crystal; method; remark; work of interfacial separation per unit area [J/m2]
CuZn(110) on O-ended PdCoO2(0001) (delafossite structure); ML-r2SCAN+rVV10; this method failed a lab check; 2.89
Cu(111) on SnO(001) (litharge structure); ML-r2SCAN+rVV10; this method failed a lab check; 1.26
Pb(001) on MoO2(100) (tugarinovite structure); ML-r2SCAN+rVV10; this method failed a lab check; 0.68
rock salt-structured BaO(110)–Ag(111) interface; ML-r2SCAN+rVV10; this method failed a lab check; 0.83
TiSi2(010) (C54 type)–Na(110) interface; ML-r2SCAN+rVV10; this method failed a lab check; 1.11
Ru(0001) on HfC(110) (rock salt structure); ML-r2SCAN+rVV10; this method failed a lab check; 5.09
Ba(110) on V2C(111) (ζ-Fe2N structure); ML-r2SCAN+rVV10; this method failed a lab check; 1.85
orthorhombic perovskite-structured LaInO3(010)–Co(0001) interface; ML-r2SCAN+rVV10; this method failed a lab check; 2.35